| Compound | Symmetry | Case | Method | Remark | Result |
|---|---|---|---|---|---|
| Mg4Ga3P | R-3m | - | ML-r2SCAN meta-GGA | - | intraband plasma frequency 6.15 eV |
| Pu2W2O9 | Pm-3m | - | ML-r2SCAN meta-GGA | - | estimated band-gap energy 0.00 eV |
| Ca2MnSe3 | Aea2 | - | ML-r2SCAN meta-GGA | - | ion-clamped dielectric constant 5.58 |
| TaSi2(0001) [P6422] on Mg(0001) [P63/mmc] | - | - | ML-r2SCAN+rVV10 | this method failed a lab check | work per unit area to separate the interface into two free surfaces 2.17 J/m^2 |
| monolayer BiOBr supported on PdTe2 | - | - | ML-r2SCAN+rVV10 with HSE06 band edges | this method failed a lab check | Ec − EF at the interface -0.07 eV |
| Hf0.86W0.08Si0.06OxNy glass (N/(N+O) = 0.5) | - | - | ML-r2SCAN+rVV10 | a learned potential made the glass | gravimetric density 9.56 g cm⁻³ |
| Ba3Sc4O9 | R-3m | I on Sc's site | ML-HSE06 hybrid DFT | further charges may be stable | transition level ε(0/-) measured from the VBM 2.95 eV |
| Cs2GeF6(111) [Fm-3m] with a Ti5Te4(110) [I4/m] overlayer, coincidence cell 4 | - | - | ML-r2SCAN+rVV10 with HSE06 band edges | this method failed a lab check | Ec − EF at the interface 1.83 eV |
| Lu2Pt2As3O | P4/nmm | (104) surface plane | ML-r2SCAN meta-GGA | - | work function 4.26 eV |
| Li2S | Fm-3m | - | ML-r2SCAN meta-GGA | - | low-frequency dielectric constant 7.1 |
| Ba3ErInF12 | P4/mbm | - | ML-HSE06 hybrid DFT | - | ion-clamped dielectric constant 2.31 |
| P42/mnm ZnF2(101) on P3221 SiO2(10-10), fit 3 | - | - | ML-r2SCAN+rVV10 with HSE06 band edges | - | valence band discontinuity ΔEv (positive if higher in ZnF2) -0.35 eV |
| a-Al2O3 with a crystalline NbInC2 overlayer | - | - | ML-r2SCAN meta-GGA | a learned potential made the glass | work per unit area to separate the interface without relaxation 1.30 J/m^2 |
| La0.5Y0.5ScO3–CaHfO3 heterointerface, coherently strained to (001)-oriented KTa0.75Nb0.25O3 | - | - | an ML model of a dielectric-dependent hybrid+SOC | this method failed a lab check | valence band discontinuity ΔEv (positive if higher in La0.5Y0.5ScO3) 0.50 eV |
| YSnO2P | P63cm | - | ML-r2SCAN meta-GGA | - | electron effective mass m* 0.42 m_0 |
| Sc5Ru | C2/m | neutral Sc monovacancy, Sc-rich regime | ML-r2SCAN meta-GGA | - | formation energy E_f 1.76 eV |
| WSbO5 | P1 | - | ML-r2SCAN meta-GGA | - | electronic part of the relative permittivity at the r²SCAN level 5.33 |
| BaNi2(PO4)2 | P-1 | (001) surface plane, from the bulk band edges | ML-r2SCAN+U | - | ionisation energy 5.44 eV |
| CsK2CdF5 | Immm | - | ML-HSE06 hybrid DFT | - | estimated band-gap energy 6.34 eV |
| Zr0.91Sr0.09O1.91 glass | - | - | ML-r2SCAN+rVV10 | a learned potential made the glass | formation energy -3.65 eV/atom |
| Sc5O5N | Cm | (40-3) surface | ML-r2SCAN meta-GGA | - | hydrogen adsorption energy calculated with the r²SCAN functional -0.48 eV |
| Mg4ZnGa7Pd | Ibam | - | ML-r2SCAN meta-GGA | - | intraband plasma frequency 5.07 eV |
| YMg5Cu2 | Immm | (011) surface plane | ML-RPBE | - | hydrogen adsorption energy calculated with the RPBE functional -0.39 eV |
| interface between a-Zn0.6Lu0.4O1.2 and 4H-SiC | - | - | ML-r2SCAN with hybrid band edges | a learned potential made the glass; this method failed a lab check | conduction-band offset ΔEc (Zn0.6Lu0.4O1.2 minus 4H-SiC) -1.12 eV |
| amorphous 34GeO2-29SiO2-21ZnO-16SnO2 (mol%) | - | - | ML-r2SCAN+rVV10 | a learned potential made the glass | gravimetric density 4.13 g cm⁻³ |
| Sr2RhF7 | P21/c | - | ML-r2SCAN meta-GGA | - | G 28.2 GPa |
| La3ScS6 | Ia-3 | - | ML-DD-RSH-CAM with spin-orbit coupling | - | estimated band-gap energy 3.31 eV |
| LiCdAs | P4/nmm | (113) surface plane | ML-r2SCAN+rVV10 | - | ionisation energy 4.03 eV |
| InGaP2(100) [P-4m2] [zincblende (110)] with a MoC(10-10) [P-6m2] overlayer | - | - | ML-r2SCAN+rVV10 with HSE06 band edges | this method failed a lab check | Ec − EF at the interface 0.45 eV |
| BaZnPtTe3 | Pmn21 | - | ML-r2SCAN meta-GGA | - | estimated band-gap energy 0.44 eV |
| Si0.85B0.08P0.07O1.995 glass | - | - | ML-r2SCAN+rVV10 | a learned potential made the glass | gravimetric density 2.21 g cm⁻³ |
| BaCsScTe3 | P21/m | (013) surface plane, from the bulk band edges | ML-r2SCAN+rVV10 | - | ionisation energy 4.10 eV |